Learned estimates of DFT results for known or invented materials (not simulated directly)

According to ML-r2SCAN meta-GGA, Ho on GaP(110) has an interface energy of -3.12 J/m².
At the ML-r2SCAN meta-GGA level, InGaP2(001) covered by YIn3 shows an interface energy of 0.08 J/m².
At the ML-r2SCAN meta-GGA level, LaIr2 on AlAs(110) shows an interface energy of 0.40 J/m².
According to ML-r2SCAN meta-GGA, CdZnTe2(001) covered by Nb3Ge has an interface energy of 0.74 J/m².